These calculated values have been blurred a little, so none is exact.

In the case of N on O's site next to Y on Zr's site in HfZrO4 (Pc, an ordered alloy), the lowest energy found relative to the nearest pair (charge -2, 4.02 Å apart) from approximate DFT-r2SCAN is about -0.21 eV.
With exchange and correlation described by approximate DFT-r2SCAN, the lowest energy found relative to the nearest pair (charge -2, 2.52 Å apart) for the (Sn_C–Mg_C) defect complex in diamond (carbon) is about 0.2 eV.
The approximate DFT-r2SCAN functional places the lowest energy found relative to the nearest pair (charge +2, 5.31 Å apart) for Zr on Y's site next to Zr on Y's site in cubic Y2O3 (Ia-3) at about 0.15 eV.
Here the lowest energy found relative to the nearest pair (charge -3, 4.63 Å apart) for the (Ga_Zr–C_O) defect complex in monoclinic zirconium oxide is given by approximate DFT-r2SCAN as about 0.45 eV.
Entry for the (Si_Ge–In_Ge) defect complex in germanium: approximate DFT-r2SCAN lowest energy found relative to the nearest pair (charge -1, 4.71 Å apart) = about 0.28 eV.
Going by approximate DFT-r2SCAN, the lowest energy found relative to the nearest pair (charge 0, 4.41 Å apart) for the (F_O–Al_Ge) defect complex in rutile germanium oxide (P4_2/mnm) should be 0.18 eV.
For the (V_Sr–F_O) defect complex in tetragonal strontium titanium oxide (I4/mcm) (remark: sensitive to the host's soft mode; the perfect host can distort, which the reference lacks), the approximate DFT-r2SCAN lowest energy found relative to the nearest pair (charge -1, 4.84 Å apart) is about 0.05 eV.
